Estimated by a model fitted to DFT

Calculations on the Ge_Sn–Sc_Sn complex in alpha-SnO (P4/nmm, no. 129) with ML-estimated hybrid DFT (HSE06) (remark: shallow levels aren't counted) yield a (+1/−1) level relative to the valence band maximum of 0.29 eV.
Calculations on the Fe_Si–Hf_Si complex in alpha-quartz SiO2 with ML-estimated hybrid DFT (HSE06) yield a binding energy of the complex (energy cost of separating the pair) for Fe_Si^0 + Hf_Si^0 → (Fe_Si-Hf_Si)^0 of 0.29 eV.
With surrogate hybrid DFT (HSE06), we obtain for Fe on Al's site next to interstitial N in wurtzite AlN (P63mc) (remark: shallow levels aren't counted) a (+1/0) level relative to the valence band maximum of 1.72 eV.
Calculations on the In_Al–N_i complex in rhombohedral LaAlO3 with surrogate hybrid DFT (HSE06) yield a binding energy of the complex (energy cost of separating the pair) for In_Al^0 + N_i^+2 → (In_Al-N_i)^+2 of 0.13 eV.
With ML-hybrid DFT (HSE06), we obtain for the Be_Ga–Cl_i complex in GaAs (remark: shallow levels aren't counted) a (−1/−2) level's depth below the conduction band minimum of 0.19 eV.
With ML-estimated DFT (r2SCAN), we obtain for diffusion of the I_C-V_C complex in diamond-cubic C (-1 charge state) a migration barrier of 9.8 eV.
Calculations on the Ga_Zr–Cr_i complex in monoclinic ordered Hf0.5Zr0.5O2 (Pc, no. 7) (an ordered alloy) with ML-predicted hybrid DFT (HSE06) (remark: shallow levels aren't counted) yield a (+2/+1) level's depth below the conduction band minimum of 3.16 eV.
Calculations on interstitial manganese diffusion in 4H-SiC (+2 charge state) with ML-DFT (r2SCAN) yield a migration barrier of 2.78 eV.